Estimates for ideal, clean interfaces

ML-estimated r2SCAN+rVV10 gives the Ca(111)/thortveitite-type Y2Si2O7(111) interface (remark: this method failed a lab check: a work of adhesion's change between two substrates) a W_sep of 1.38 J m⁻².
ML-estimated r2SCAN+rVV10 gives TmIn3(111) (Pm-3m) on Si(111) (Fd-3m) (remark: this method failed a lab check: work of separation) a W_sep of 2.31 J m⁻².
ML-estimated r2SCAN+rVV10 predicts that Ac(100) (Fm-3m) on Ti3AlC2(0001) (P6_3/mmc) has a W_sep of 2.31 J m⁻².
ML-estimated r2SCAN+rVV10 predicts that the Pt(111)/olivine-type BeAl2O4(100) interface (remark: this method failed a lab check: a work of adhesion's change between two substrates) has a W_sep of 1.54 J m⁻².
ML-estimated r2SCAN+rVV10 predicts that TeO2(110) (P4_12_12) on CuAlS2(110) (I-42d) has a W_sep of 0.72 J m⁻².
ML-estimated r2SCAN+rVV10 predicts that NbSb2(10-1) (C2/m) on LiCoO2(0001) (R-3m) (remark: this method failed a lab check: work of separation) has a W_sep of 0.65 J m⁻².
ML-estimated r2SCAN+rVV10 gives P63/mmc Ta4AlC3(0001) on Fd-3m LaRh2(100) a W_sep of 4.15 J m⁻².
ML-estimated r2SCAN+rVV10 gives HfIr3(100) (Pm-3m) on YMg(100) (Pm-3m) a W_sep of 4.76 J m⁻².
ML-estimated r2SCAN+rVV10 gives Co(10-11) (P6_3/mmc) on Mo(110) (Im-3m) a W_sep of 5.13 J m⁻².
ML-estimated r2SCAN+rVV10 gives BaNiO3(10-10) (P6_3/mmc) on Li2CN2(101) (I4/mmm) a W_sep of 0.73 J m⁻².
ML-estimated r2SCAN+rVV10 gives R-3m Sb(0001) on Fd-3m PrPt2(111) a W_sep of 1.82 J m⁻².
ML-estimated r2SCAN+rVV10 predicts that ZnSiAs2(110) (I-42d) on CaF2(110) (Fm-3m) has a W_sep of 0.82 J m⁻².
ML-estimated r2SCAN+rVV10 predicts that YbIn(100) (Pm-3m) on ZnAs(001) (Pbca) (remark: this method failed a lab check: work of separation) has a W_sep of 1.64 J m⁻².
ML-estimated r2SCAN+rVV10 gives Tc(10-10) (P6_3/mmc) on Nb6C5(110) (C2/m) a W_sep of 4.92 J m⁻².
ML-estimated r2SCAN+rVV10 predicts that I4/mmm NbPd3(001) on P63/mmc Os(10-10) has a W_sep of 5.92 J m⁻².
ML-estimated r2SCAN+rVV10 gives Pm-3m NbRh3(110) on I41/amd Mo2N(100) a W_sep of 3.97 J m⁻².